Machine-learning estimates for real and hypothetical materials (not simulated directly):

SrSi4(PO4)6 (R-3), (10-14) surface, from the bulk band edges / ML-hybrid DFT (HSE06) / E_vac − E_VBM 9.25 eV
C9H7N3 (10-1) (P-1), from the bulk band edges / ML-DFT (r2SCAN) / E_vac − E_VBM 5.42 eV
Al2CaSiS6 (010) (Cccm), from the bulk band edges / ML-DFT (r2SCAN) / E_vac − E_VBM 5.83 eV
Gd2Ge2O7 (P-1), (01-1) surface, from the bulk band edges / ML-DFT (r2SCAN) / E_vac − E_VBM 7.28 eV
TiSr2O4 (100) (Pnma), from the bulk band edges / ML-r²SCAN+U / E_vac − E_VBM 4.71 eV
ordered GaAs0.5P0.5 (102) (I-42d), from the bulk band edges / ML-hybrid DFT (HSE06) / E_vac − E_VBM 5.47 eV
TiAl2Li2Si3O12 (111) (C2), from the bulk band edges / ML-hybrid DFT (HSE06) / E_vac − E_VBM 8.54 eV
ScMgRbSe3 (201) (P21/m), from the bulk band edges / ML-hybrid DFT (HSE06) / E_vac − E_VBM 5.22 eV
CoMgK2F6 (210) (P4/mmm), from the bulk band edges / ML-r²SCAN+U / E_vac − E_VBM 5.49 eV
LiBO2 (P-4m2), (112) surface, from the bulk band edges / ML-DFT (r2SCAN) / E_vac − E_VBM 7.16 eV
TlInO4H2 (R-3m), (0001) surface, from the bulk band edges / ML-DFT (r2SCAN) / E_vac − E_VBM 6.53 eV
MnLiF4 (001) (P21/c), from the bulk band edges / ML-r²SCAN+U / E_vac − E_VBM 7.74 eV